crystal & space group & theory & atomic volume [Å³/atom] \\
\hline
Zr$_2$TiRh$_2$Si$_3$ & Cmcm, orthorhombic & ML-r²SCAN & 16.1 \\